{"formula": "Fm-3m BaF2(110)/Pnma SmGaO3(100), coincidence cell 2", "xc": "ML-r2SCAN+rVV10 with HSE06 band edges", "remark": "4f levels left out", "valence offset (film less substrate) [eV]": -2.27}
{"formula": "Pnma BiCuS2(001)/Pnma Sb2S3(100)", "xc": "ML-r2SCAN+rVV10 with HSE06 band edges", "valence offset (film less substrate) [eV]": 0.14}
{"formula": "Fm-3m CaTe(100)/P2_12_12 As2SO6(001)", "xc": "ML-r2SCAN+rVV10 with HSE06 band edges", "valence offset (film less substrate) [eV]": 3.62}
{"formula": "Fm-3m Li2O(111) on P21/m HfS3(001)", "xc": "ML-r2SCAN+rVV10 with HSE06 band edges", "valence offset (film less substrate) [eV]": 0.74}
{"formula": "Fm-3m CaF2(111)/F-43m ZnSe(100)", "xc": "ML-r2SCAN+rVV10 with HSE06 band edges", "valence offset (film less substrate) [eV]": -4.82}
{"formula": "R-3 ZnGeO3(0001)/P6_3mc ZnO(0001)A", "xc": "ML-r2SCAN+rVV10 with HSE06 band edges", "valence offset (film less substrate) [eV]": -1.06}
{"formula": "P-3m1 CaMg2Bi2(0001)/P-3m1 MgBr2(0001)", "xc": "ML-r2SCAN+rVV10 with HSE06 band edges", "valence offset (film less substrate) [eV]": 5.01}
{"formula": "Fm-3m CaF2(111)/R3m ScSe(0001)", "xc": "ML-r2SCAN+rVV10 with HSE06 band edges", "valence offset (film less substrate) [eV]": -6.55}
{"formula": "P-3m1 La2O3(0001)/P-3m1 SnS2(0001)", "xc": "ML-r2SCAN+rVV10 with HSE06 band edges", "valence offset (film less substrate) [eV]": 0.94}
{"formula": "P4_2/mnm MgF2(100)/F-43m BP(110)", "xc": "ML-r2SCAN+rVV10 with HSE06 band edges", "valence offset (film less substrate) [eV]": -6.30}
{"formula": "I4/mcm SrS2(100)/I4/mmm Sr4P2O(001)", "xc": "ML-r2SCAN+rVV10 with HSE06 band edges", "valence offset (film less substrate) [eV]": -0.07}
{"formula": "Fm-3m Na2S(110)/P4/nmm LaOF(001)", "xc": "ML-r2SCAN+rVV10 with HSE06 band edges", "valence offset (film less substrate) [eV]": 0.87}